Output of a DFT surrogate for real and hypothetical materials (not simulated directly)

crystal	theory	remark	conduction band offset of the second layer with respect to the first layer [eV]
KTaO3/LaScO3 on La0.5Y0.5Ga0.75In0.25O3(001)	an ML model of a dielectric-dependent hybrid+SOC	this method failed a lab check	2.64